Surrogate-model predictions (not first-principles results).

Task: estimate the ML-r²SCAN+rVV10 with HSE06 band edges result for 1L HfS$_{2}$ on an AuIn$_{2}$(111) electrode (remark: this method failed a lab check).
Answer: barrier height Φ$_{Bn}$ 0.28 eV

Task: estimate the ML-r²SCAN+rVV10 with HSE06 band edges result for monolayer ZrSe2 on Cd(0001) (remark: this method failed a lab check).
Answer: barrier height Φ$_{Bn}$ 0.21 eV

Q: What does ML-r²SCAN+rVV10 with HSE06 band edges give for 1L Bi$_{2}$Te$_{3}$ on a PdTe$_{2}$ electrode (remark: this method failed a lab check)?
A: The barrier height Φ$_{Bn}$ is -0.37 eV.

Task: estimate the ML-r²SCAN+rVV10 with HSE06 band edges result for 1L SnSe on a TaC(100) electrode (remark: this method failed a lab check).
Answer: barrier height Φ$_{Bn}$ 0.36 eV

Q: What does ML-r²SCAN+rVV10 with HSE06 band edges give for 1L antimonene on a Co(10$\bar{1}$0) electrode (remark: this method failed a lab check)?
A: The barrier height Φ$_{Bn}$ is 0.90 eV.

Q: What does ML-r²SCAN+rVV10 with HSE06 band edges give for 1L SnO on an Al(110) electrode (remark: this method failed a lab check)?
A: The barrier height Φ$_{Bn}$ is 1.63 eV.

Task: estimate the ML-r²SCAN+rVV10 with HSE06 band edges result for monolayer h-BN on Co(10-10) (remark: this method failed a lab check).
Answer: barrier height Φ$_{Bn}$ 2.43 eV

Task: estimate the ML-r²SCAN+rVV10 with HSE06 band edges result for 1L PdSe$_{2}$ on an In(001) electrode (remark: this method failed a lab check).
Answer: barrier height Φ$_{Bn}$ 0.65 eV

Task: estimate the ML-r²SCAN+rVV10 with HSE06 band edges result for 1L SnO on a Nb$_{2}$CS$_{2}$ electrode (remark: this method failed a lab check).
Answer: barrier height Φ$_{Bn}$ 3.14 eV

Task: estimate the ML-r²SCAN+rVV10 with HSE06 band edges result for 1L ZrSe$_{2}$ on an Ir(111) electrode (remark: this method failed a lab check).
Answer: barrier height Φ$_{Bn}$ 0.47 eV

Task: estimate the ML-r²SCAN+rVV10 with HSE06 band edges result for 1L MoSSe (Se side down) on a TaC(100) electrode (remark: this method failed a lab check).
Answer: barrier height Φ$_{Bn}$ 0.38 eV

Task: estimate the ML-r²SCAN+rVV10 with HSE06 band edges result for 1L Bi$_{2}$Se$_{3}$ on a ZrN(100) electrode (remark: this method failed a lab check).
Answer: barrier height Φ$_{Bn}$ -0.89 eV

Q: What does ML-r²SCAN+rVV10 with HSE06 band edges give for 1L GaS on an As(0001) electrode (remark: this method failed a lab check)?
A: The barrier height Φ$_{Bn}$ is 0.76 eV.

Task: estimate the ML-r²SCAN+rVV10 with HSE06 band edges result for monolayer ZrS2 on ZrSiTe (remark: this method failed a lab check).
Answer: barrier height Φ$_{Bn}$ 0.29 eV

Q: What does ML-r²SCAN+rVV10 with HSE06 band edges give for monolayer arsenene on PdBi2 (remark: this method failed a lab check)?
A: The barrier height Φ$_{Bn}$ is 0.50 eV.

Q: What does ML-r²SCAN+rVV10 with HSE06 band edges give for 1L HfSe$_{2}$ on a NiAl(110) electrode (remark: this method failed a lab check)?
A: The barrier height Φ$_{Bn}$ is 0.24 eV.